Machine-learning estimates, not calculations

Formula, Method, Remark, Work of separation [J/m2]
cubic Fe(110)/hexagonal BaNiO3(10-10) stack, ML-estimated r2SCAN+rVV10, this method failed a lab check: work of separation, 0.54
Zr(0001) on Sr-ended SrSnO3(010) (orthorhombic perovskite structure), ML-estimated r2SCAN+rVV10, this method failed a lab check: a work of adhesion's change between two substrates, 1.89
Fm-3m Rb2PtCl6(110) on Cmc21 HfGeTe4(010), ML-estimated r2SCAN+rVV10, -, 0.14
orthorhombic CoGe2(110)/cubic NaBr(110) stack, ML-estimated r2SCAN+rVV10, this method failed a lab check: work of separation, 0.68
In(101) on KTaO3(110) (cubic perovskite structure), ML-estimated r2SCAN+rVV10, this method failed a lab check: a work of adhesion's change between two substrates, 0.62
orthorhombic CaAg(001)/cubic V3Ge(110) stack, ML-estimated r2SCAN+rVV10, -, 2.32
face-centered cubic Pt(111)/rhombohedral NiTiO3(0001) stack, ML-estimated r2SCAN+rVV10, this method failed a lab check: work of separation, 1.66
tetragonal Ti5Se4(110)/cubic LaSn3(111) stack, ML-estimated r2SCAN+rVV10, -, 0.98
Im-3m Nb(110) on R-3c InF3(01-12), ML-estimated r2SCAN+rVV10, this method failed a lab check: work of separation, 2.4
Fm-3m PbF2(110) on I4/m Ba2CaWO6(112), ML-estimated r2SCAN+rVV10, -, 1.34
I-42d AgAlSe2(101) on F-43m InAs(100), ML-estimated r2SCAN+rVV10, -, 0.76
orthorhombic HfSi2(021)/rhombohedral RbHoS2(10-14) stack, ML-estimated r2SCAN+rVV10, this method failed a lab check: work of separation, 0.7